Predictions of a model fitted to DFT (not simulated directly)

crystal & space group & functional & result \\
\hline
Mg$_5$Zn$_2$NiO$_8$ & P4/mmm, tetragonal & ML-r2SCAN+U+rVV10 & predicted direct-gap volume deformation potential a$_V$ -3.01 eV \\
C9H13IO4 & Cc & ML-r2SCAN+rVV10 & cohesive energy 4.49 eV atom⁻¹ \\
Rb$_2$MnCdBr$_3$Cl$_3$ & Fm$\bar{3}$m, cubic & ML-r2SCAN+U+rVV10 & magnetization M 0.000 μ_B/atom \\
Na2ZnCr2Si2O12 & P-1 & ML-HSE06 & predicted smallest valence-to-conduction band separation at the same k-point 3.85 eV \\
Na$_4$LaInNi$_2$Cl$_{14}$ & P$\bar{1}$, triclinic & ML-r2SCAN+U shifted to the HSE06 gap & refractive index n (λ → ∞) 1.73 \\
SbPS$_3$ & Pnma, orthorhombic & ML-r2SCAN+rVV10 & predicted smallest valence-to-conduction band separation at the same k-point 1.43 eV \\
CoTa$_2$O$_7$ & I$\bar{4}$m2, tetragonal & ML-r²SCAN & L* 51.8 \\
Sr$_5$La$_2$Sc$_6$O$_{17}$ & P3m1, trigonal & ML-r²SCAN & effective LO phonon energy ħω_LO 64.3 meV \\
PbAlRuO$_6$ & P312, trigonal & ML-r²SCAN & Poisson's coefficient ν 0.286 \\
cubic strontium telluride (100)/perovskite SrBiO$_3$(010) junction & - & ML-r2SCAN+rVV10 with HSE06 band edges & barrier height for electrons going from the substrate to the film 1.62 eV \\
Cs$_3$Gd$_2$Br$_9$ & R$\bar{3}$c, rhombohedral & ML-HSE06 & α$_{el}$ 51.1 Å³ per formula unit \\
Pd$_3$AlTe$_4$ & P$\bar{4}$3m, cubic & ML-r²SCAN & interband part of Im ε(ω) at a photon energy of 1 eV 19.6 \\